The following values are all machine-learning estimates of the named functional's results, rather than calculations or measurements. Some random noise has been added.

Using estimated HSE06, we find that the binding energy of the added interstitial for the vacancy-dopant cluster Si2V in diamond-cubic Ge (Fd-3m) with cobalt at an interstitial site attached (remark: all defects neutral) is 4.0 eV.
Estimated HSE06 predicts the binding energy (positive if they attract) (between neutral defects) for palladium in an interstitial position complexed with hafnium in an interstitial position (Pd_i–Hf_i) in diamond cubic Si to be 1.3 eV.
The short answer is that the estimated r2SCAN best-site segregation energy for one antimony atom in place of a host Si atom at the interface of Sc3Si5 on Si(001) (remark: an idealized interface) is -0.9 eV.
With the estimated HSE06 functional, the binding energy of the complex (neutral defects, energy released on pairing) for a vacancy on the Si sublattice next to a Cu-on-Ge substitution in zinc blende Si₀.₅Ge₀.₅ (F-43m, modeled as an ordered alloy) works out to 1.2 eV.
If estimated HSE06 is used for Fe on Si's site next to interstitial Cu in Si2N2O (Cmc21), the resulting E_bind (positive = bound) for neutral defects is about 5.3 eV.
Modelling a defect pair of a substitutional N impurity at the O site and a vanadium interstitial defect in rutile titanium dioxide (P4_2/mnm, #136) with estimated HSE06, one finds that the binding energy E_b (neutral pair from neutral constituents, energy cost of separating the pair) is about 3.3 eV.
Evaluating the binding energy (positive if they attract) (between neutral defects) for a Be_Sc-Ga_Sc pair in cubic scandium sesquioxide (Ia3̄, No. 206) with estimated HSE06 gives 0.5 eV.
If estimated r2SCAN is used for tin substituting for Si where Y5Ge3 meets Si(001) (remark: an idealized interface), the resulting dopant segregation energy (best interface site relative to the semiconductor interior, negative if the interface is preferred) is -0.8 eV.
For a system consisting of the dopant-decorated vacancy SV in diamond-cubic germanium after capturing the nickel interstitial, the estimated HSE06 interstitial binding energy (relative to the existing neutral cluster and a distant neutral interstitial, positive if bound) is 3.04 eV.
The predicted binding energy (positive if they attract) (between neutral defects) for the (Na_i + S_i) complex in 2H-tungsten(IV) selenide, using estimated HSE06, is 0.53 eV.
For a system consisting of Zn(0001) on Ta2C(01-12) with magnesium at 9.9 atoms per nm² where the two meet (remark: this method has passed no lab check, and failed one on pairs that react), the estimated r2SCAN+rVV10 relaxed work of adhesion is about 2.0 J/m2.
